Estimates for ideal, clean interfaces

{"formula": "Fd-3m LaPt2(100) on Fd-3m YRh2(100)", "xc": "surrogate r²SCAN+rVV10", "work of separation (WoS) [J/m^2]": 4.3}
{"formula": "cubic ZnSe(100)/orthorhombic LaYO3(100) junction", "xc": "surrogate r²SCAN+rVV10", "work of separation (WoS) [J/m^2]": 0.9}
{"formula": "β-Ta2N(11-2-1)/hexagonal Tc(10-10) junction", "xc": "surrogate r²SCAN+rVV10", "work of separation (WoS) [J/m^2]": 5}
{"formula": "tetragonal YSi2(101)/rhombohedral SbI3(01-12) junction", "xc": "surrogate r²SCAN+rVV10", "remark": "this method failed a lab check: work of separation", "work of separation (WoS) [J/m^2]": 1.5}
{"formula": "orthorhombic ScSi(010)/cubic Mg2Sn(111) junction", "xc": "surrogate r²SCAN+rVV10", "remark": "this method failed a lab check: work of separation", "work of separation (WoS) [J/m^2]": 1.4}
{"formula": "tetragonal Ti5Si4(101)/cubic Ir(110) junction", "xc": "surrogate r²SCAN+rVV10", "work of separation (WoS) [J/m^2]": 5.8}
{"formula": "TaN(11-20) (P-62m)/tetragonal TiAl3(101) junction", "xc": "surrogate r²SCAN+rVV10", "work of separation (WoS) [J/m^2]": 3.3}
{"formula": "hexagonal Ni3N(0001)/cubic TiIr3(111) junction", "xc": "surrogate r²SCAN+rVV10", "work of separation (WoS) [J/m^2]": 5.3}
{"formula": "orthorhombic Fe3Al2Si4(001)/tetragonal NbPd3(112) junction", "xc": "surrogate r²SCAN+rVV10", "work of separation (WoS) [J/m^2]": 3.8}
{"formula": "rock-salt ThSe(100)/pyrite-type PdAs2(110) junction", "xc": "surrogate r²SCAN+rVV10", "work of separation (WoS) [J/m^2]": 2}
{"formula": "tetragonal BaTe2(101)/rhombohedral NiCl2(0001) junction", "xc": "surrogate r²SCAN+rVV10", "work of separation (WoS) [J/m^2]": 0.3}
{"formula": "orthorhombic ZrSi(001)/fcc Al(111) junction", "xc": "surrogate r²SCAN+rVV10", "work of separation (WoS) [J/m^2]": 2.4}
{"formula": "B2 TbMg(111)/cubic Fe(110) junction", "xc": "surrogate r²SCAN+rVV10", "work of separation (WoS) [J/m^2]": 3}
{"formula": "monoclinic Nb2Se3(10-1)/cubic V3Sb(110) junction", "xc": "surrogate r²SCAN+rVV10", "work of separation (WoS) [J/m^2]": 2.9}
{"formula": "tetragonal Ba2ZnN2(001)/monoclinic Al2O3(100) junction", "xc": "surrogate r²SCAN+rVV10", "work of separation (WoS) [J/m^2]": 0.5}
{"formula": "P6222 NbGe2(10-10) on P4/mmm FeNi(101)", "xc": "surrogate r²SCAN+rVV10", "work of separation (WoS) [J/m^2]": 3.2}
{"formula": "rhombohedral Zr3O(10-11)/trigonal NiTe2(0001) junction", "xc": "surrogate r²SCAN+rVV10", "work of separation (WoS) [J/m^2]": 2.4}
{"formula": "tetragonal CdGeAs2(110)/olivine-type BeAl2O4(100) junction", "xc": "surrogate r²SCAN+rVV10", "work of separation (WoS) [J/m^2]": 1.4}
{"formula": "hexagonal MoC(10-10)/cubic AuZn(100) junction", "xc": "surrogate r²SCAN+rVV10", "work of separation (WoS) [J/m^2]": 3}
{"formula": "hexagonal Y5Ge3(0001)/TaN(10-10) (P-6m2) junction", "xc": "surrogate r²SCAN+rVV10", "work of separation (WoS) [J/m^2]": 1.9}
{"formula": "orthorhombic ScGe(010)/trigonal Er2O2Se(0001) junction", "xc": "surrogate r²SCAN+rVV10", "remark": "this method failed a lab check: work of separation", "work of separation (WoS) [J/m^2]": 1.4}
{"formula": "fcc Ni(111)/tetragonal CuAl2(101) junction", "xc": "surrogate r²SCAN+rVV10", "work of separation (WoS) [J/m^2]": 3.6}
{"formula": "orthorhombic Y4C5(010)/hexagonal Li3P(10-10) junction", "xc": "surrogate r²SCAN+rVV10", "remark": "this method failed a lab check: work of separation", "work of separation (WoS) [J/m^2]": 1.3}
{"formula": "cubic ScAl3(110)/orthorhombic YGe3(010) junction", "xc": "surrogate r²SCAN+rVV10", "work of separation (WoS) [J/m^2]": 2.7}